Rough figures, taken from calculations and perturbed at random.

When a complex of substitutional C on the N site and a Ga vacancy in wurtzite gallium nitride (remark: C_N–v_Ga(0) can rearrange into a lower defect; C_N–v_Ga can rearrange into a lower defect) is treated with approximate HSE06, the E<sub>bind</sub> for neutral pair from neutral constituents (energy cost of separating the pair) is about 3.07 eV.
Note on P interstitial migration in bixbyite indium oxide (net charge +5) (remark: r2SCAN's barrier changed by -0.57 eV from the smaller supercell to the larger, so it may not be converged in the cell's size): 3D migration barrier with approximate r2SCAN is 2.3 eV.
For the 3D migration barrier of migration of the C<sub>O</sub>–V<sub>O</sub> pair in bixbyite yttrium oxide (doubly negative) (remark: At the highest saddle the closed shell isn't the lowest electronic state), approximate HSE06 yields about 2.49 eV.
Modelling Cl interstitial migration in diamond-cubic carbon (singly negative) (remark: The program warned of excitonic_instability at the lowest form or on the highest hop, so an electronic state may not be the lowest; At the highest saddle the closed shell isn't the lowest electronic state; If the spin changes on the way, to 2 unpaired electrons, the barrier in r2SCAN could be as low as 2.56 eV; If the spin changes on the way, to 2 unpaired electrons, the barrier in HSE06 could be as low as 2.89 eV) with approximate HSE06, one finds that the 3D migration barrier is about 3.36 eV.
The approximate HSE06 + SOC data give the conduction-band edge of GaSb above that of Al<sub>0.5</sub>Ga<sub>0.5</sub>Sb for Al0.5Ga0.5Sb/GaSb on GaSb(110) as about -0.19 eV.
What does approximate HSE06 give for the donor level (+/0) above E<sub>v</sub> of Sc on Hf's site next to Si on Hf's site in HfZrO4 (Pc, an ordered alloy) (remark: the host may rearrange around Sc_Hf–Si_Hf(+1))? about 0.25 eV.
Result for Cl interstitial migration in corundum alumina (singly positive), approximate HSE06 level, 3D migration barrier: 1.68 eV.
Approximate HSE06 puts the E<sub>bind</sub> for neutral pair from neutral constituents (energy cost of separating the pair) for Mg on Si's site next to P on Si's site in 4H-SiC (P63mc) at about 2.8 eV.
Our approximate PBE0 estimate of the donor level (+/0) above E<sub>v</sub> for a complex of substitutional La on the Zr site and substitutional Si on the Zr site in monoclinic zirconia (P2<sub>1</sub>/c) (remark: the host may rearrange around La_Zr–Si_Zr(+1)) is 0.74 eV.
[approximate r²SCAN+rVV10 with HSE06 band edges] The conduction-band edge of ZrGeO<sub>4</sub> above that of MgSb<sub>2</sub>O<sub>6</sub> for the scheelite-type ZrGeO<sub>4</sub> (001)/trirutile MgSb<sub>2</sub>O<sub>6</sub> (100) heterojunction is 2.7 eV.
The shift in the Schottky barrier for electrons for wide sample 7 of the Si/amorphous Ti<sub>0.50</sub>Si<sub>0.50</sub> junction with Si replaced by P at site 23 of the film (coordination shell of 7 Ti and 2 Si), according to approximate r²SCAN (Ansatz, on VASP's structure, k points: 3), is 0.1 eV.
Turning to As on Si's site next to Hf on Si's site in alpha-quartz SiO2 (P3221), the approximate PBE0 E<sub>bind</sub> for As<sub>Si</sub><sup>+</sup> + Hf<sub>Si</sub><sup>0</sup> → (As<sub>Si</sub>-Hf<sub>Si</sub>)<sup>+</sup> (energy cost of separating the pair) amounts to 0.4 eV.
Applied to a complex of a substitutional Ga impurity and a lattice vacancy in c-silicon, approximate HSE06 gives the E<sub>bind</sub> for neutral pair from neutral constituents (energy cost of separating the pair) as 1.60 eV.
Turning to an interfacial Ge impurity occupying the Al, Ga or In site in the In<sub>0.5</sub>Al<sub>0.5</sub>As-on-In<sub>0.5</sub>Ga<sub>0.5</sub>As(001) heterostructure (impurity sheet density 1.44×10¹⁴ cm⁻²), the approximate r2SCAN interfacial segregation energy relative to bulk In<sub>0.5</sub>Al<sub>0.5</sub>As amounts to about -0.13 eV.
For C in place of Ge or Si at the interface of Si0.5Ge0.5 on Ge(001) (1.55×10¹⁴ per cm²) (remark: the alloy is an ordered stand-in), the dopant energy on the Ge lattice site in the second Si<sub>0.5</sub>Ge<sub>0.5</sub> atomic layer from the interface, relative to the primary interface site at the approximate r2SCAN level of theory is about 0.06 eV.
Going by approximate HSE06 + SOC, the valence-band edge of Hg<sub>0.3125</sub>Zn<sub>0.6875</sub>S<sub>0.1875</sub>Se<sub>0.8125</sub> above that of Hg<sub>0.0625</sub>Mg<sub>0.9375</sub>S<sub>0.5625</sub>Te<sub>0.4375</sub> for the Hg<sub>0.3125</sub>Zn<sub>0.6875</sub>S<sub>0.1875</sub>Se<sub>0.8125</sub>–Hg<sub>0.0625</sub>Mg<sub>0.9375</sub>S<sub>0.5625</sub>Te<sub>0.4375</sub> heterointerface, pseudomorphic on InP(001) should be about -0.04 eV.
